At the ML-PBEsol + spin-orbit coupling level, Cs2 Ir1 [C2/m, No. 12] shows an electron-phonon resistivity at 300 K of 50 μΩ-cm.